# Approximate values from a learned model for possibly hypothetical materials (not simulated directly)

C5H9Cl2NaSb6 [P-1] by ML-r2SCAN+rVV10 shifted to the HSE06 gap → Abbe no. 6.8
Rb₂Sr₂NpO₆ [C2/m, #12] by ML-r2SCAN shifted to the HSE06 gap → Abbe no. 38.3
AlGaH₂₂C₁₇ [Cm, #8] by ML-r2SCAN+rVV10 shifted to the HSE06 gap → Abbe no. 29.9
MgAl₄O₇ [C2/c, #15] by ML-r2SCAN shifted to the HSE06 gap → Abbe no. 70
Sn₁₃H₉Ni₂N₃O₄ [Pc, #7] by ML-r2SCAN+rVV10 shifted to the HSE06 gap → Abbe no. 7.1
Ac₂Gd₄P₂NCl₉ [P-1, #2] by ML-r2SCAN+rVV10 shifted to the HSE06 gap → Abbe no. 9.6
NaTmNi4Se2O14 [P-1] by ML-r2SCAN shifted to the HSE06 gap → Abbe no. 8.5
C15H10F5NO [Cc] by ML-r2SCAN+rVV10 shifted to the HSE06 gap → Abbe no. 21.6
BaZnB₂O₅ [C2, #5] by ML-r2SCAN shifted to the HSE06 gap → Abbe no. 61.8
Li₂TlLaO₄ [I-42m, #121] by ML-r2SCAN shifted to the HSE06 gap → Abbe no. 16.4
C₅H₆NaClN₄O₆ [P-1, #2] by ML-r2SCAN+rVV10 shifted to the HSE06 gap → Abbe no. 28.0
Ra₂FeRuO₆ [Fm-3m, #225] by ML-r2SCAN+U shifted to the HSE06 gap → Abbe no. 6.7